{"compound": "Na2Pb(OH)6", "space_group": "R-3", "method": "ML-r2SCAN+rVV10", "electron mass m* in the basal (ab) plane [m0]": 0.49}
{"compound": "Sc2FeIr2", "space_group": "Immm", "method": "ML-r²SCAN", "longitudinal elastic wave velocity (vl) [km/s]": 4.59}
{"compound": "CoRu2S4", "space_group": "R3m", "method": "ML-r²SCAN", "maximum spin moment within an atomic sphere [μ_B]": 1.75}
{"compound": "Sc4Bi3Pt6S5", "space_group": "P4/nmm", "method": "ML-r²SCAN", "cell volume per atom [Å3/atom]": 19.9}
{"compound": "BaRhPdAs2", "space_group": "I-4m2", "method": "ML-r²SCAN", "spectral reflectance R(λ) at 633 nm [%]": 39.3}
{"compound": "Dy3BeGdS7", "space_group": "P6_3", "method": "ML-r2SCAN shifted to the HSE06 gap", "index of refraction for c-polarized light (589 nm)": 2.67}
{"compound": "La2Al3Ga4SiSb", "space_group": "Pmm2", "method": "ML-r²SCAN", "total DOS at the Fermi energy [per eV per atom]": 0.339}
{"compound": "In4Ga2Al", "space_group": "P-1", "method": "ML-r²SCAN", "ε2 at 0.75 eV excluding the intraband (Drude) term": 104}
{"compound": "amorphous indium boron oxynitride (In0.93B0.07ON0.333)", "method": "ML-r2SCAN with HSE06's shift", "remark": "a learned potential made the glass; this method failed a lab check", "RI at 633 nm": 2.323}
{"compound": "Sc5Ru", "space_group": "I4/mmm", "method": "ML-r²SCAN", "RMS Fermi velocity [×10⁵ m/s]": 2.36}
{"compound": "Li2Sc3Si3Bi2Pd8", "space_group": "R3", "method": "ML-r²SCAN", "spectral reflectance R(λ) at 650 nm [%]": 50.6}
{"compound": "Cr3Co2", "space_group": "Pnma", "method": "ML-r²SCAN", "longitudinal elastic wave velocity (vl) [km/s]": 5.91}
{"compound": "Ag4Ac3UO8", "space_group": "R-3m", "method": "ML-r2SCAN shifted to the HSE06 gap", "maximum theoretical PV efficiency for a 0.5-micrometer-thick absorber (direct absorption only) [%]": 17.0}
{"compound": "Pb2(SbF6)(HF2)F2", "space_group": "P-1", "method": "ML-HSE06", "predicted E_gap with SO coupling [eV]": 5.49}
{"compound": "SrBa(SO4)2", "space_group": "P-3m1", "method": "ML-r²SCAN", "mh* (ab plane) [m0]": 2.63}
{"compound": "NiSb4Te4Se4", "space_group": "Cmmm", "method": "ML-r²SCAN", "magnon energy bandwidth [meV]": 68}